Surrogate-model predictions

At the surrogate r2SCAN+rVV10 level, the PtSn2(110)/magnesium fluoride (110) interface (remark: this method failed a lab check: work of separation) shows a separation work of 0.3 J m-2.
According to surrogate r2SCAN+rVV10, F-43m BP(110) on Pnma SnSe(100) has a separation work of 0.8 J m-2.
At the surrogate r2SCAN+rVV10 level, the tricalcium tungstate (10-1)/sodium bifluoride (01-12) interface shows a separation work of 1 J m-2.
At the surrogate r2SCAN+rVV10 level, the rubidium hydride (100)/silver bromide (100) interface shows a separation work of 0.8 J m-2.